Estimates for ideal, clean interfaces

Calculations on P-6m2 WC(10-11) on I41md TaAs(103) with ML-predicted r²SCAN+rVV10 yield a work of separation per unit area of 2.92 J m⁻².